{"formula": "LiH4F5", "sg": "I41/a", "xc": "ML-r²SCAN shifted to the HSE06 gap", "optical absorption coefficient for vertical transitions at a wavelength of 589 nm [per μm]": 0.0}
{"formula": "La8RuB2", "sg": "C2/m", "xc": "ML-r2SCAN", "lowest-energy plasmon [eV]": 10.8}